crystal, symmetry, functional, remark, result
"cubic RbH (100)/tetragonal W5Si3 (110) junction, lattice match 3", -, ML-r²SCAN+rVV10, this method failed a lab check, work of separation 1.29 J/m²
CeSbSe, #31, ML-r²SCAN, -, shear modulus 36.6 GPa